Estimated by a model fitted to DFT

Crystal & Symmetry & System & Theory & Remark & Transition level above valence band (-4/-5) [eV] \\
\hline
HfO2 & Pca21 & W on Hf's site next to Y on Hf's site & estimated HSE06 & shallow levels aren't counted & 5.52 \\